These calculated values have been blurred a little, so none is exact

Task: estimate the approximate r²SCAN result for Cr_i migration in monoclinic Al2O3 (space group C2/m) (θ-phase, charge state +3, unpaired electrons: 3) (remark: r2SCAN's barrier changed by +0.47 eV from the smaller supercell to the larger, so it may not be converged in the cell's size; In r2SCAN a form with the displaced host atom further from the guest, or the host further rearranged, lies up to 0.2 eV below the lowest compact form).
Answer: migration barrier height along [0 1 0] 1.7 eV